Q: What does ML-r2SCAN give for monoclinic Zn6Se5S (C2/m, #12)?
A: The highest polar longitudinal optical phonon frequency is 285 cm^-1.

Task: estimate the ML-r2SCAN result for monoclinic Dy2Sc3Re3Si12Ni2 (Cm, #8).
Answer: density 7.0 g cm⁻³

Q: What does ML-r2SCAN give for tetragonal Ta2W2Pd (I4/mmm, #139)?
A: The reflectivity at 650 nm is 60 %.

Task: estimate the ML-r2SCAN result for BaZrTeO6 (C2).
Answer: vib. free energy (100 K) 63 meV/atom